Neural-network predictions.

ML-r²SCAN+rVV10 with HSE06 band edges predicts that Bi2Se3 monolayer/CoSi2(111) (remark: this method failed a lab check) has a barrier height Φ_Bn of -0.55 eV.
ML-HSE predicts that a vacant Si site (VSi) in cubic Mg2Si (remark: further charges may be stable) has a (+/0) charge transition level above the VBM of 0.55 eV.
ML-r²SCAN gives a single Ca ↔ Zn site swap in Pd4Zn4AlCa2 (Fm-3m) (charge: 0) a close anti-site pair energy of 1.39 eV.
ML-r²SCAN predicts that Sn5As3O12F (P6_3/m) has a static relative permittivity of 18.5.
ML-HSE06 with spin–orbit coupling predicts that the interface of Cd0.375Mg0.625S0.25Se0.75 with Zn0.375Cd0.25Mg0.375S0.125Se0.875 (substrate: AlAs(001)) (remark: this method failed a lab check) has a valence band offset E_v(Cd0.375Mg0.625S0.25Se0.75) − E_v(Zn0.375Cd0.25Mg0.375S0.125Se0.875) of -0.22 eV.
ML-r²SCAN+U gives InWZnO4 (Imma) a hole eff. mass of 3.9 m_e.
ML-r²SCAN+rVV10 gives Sn3Mg8ThO16 (Pm-3n) a hole eff. mass of 3.5 m_e.
ML-r²SCAN+rVV10 with HSE06 band edges predicts that the In2O3(110) (bixbyite type)–CuZn(110) interface has a barrier height Φ_Bn of -0.07 eV.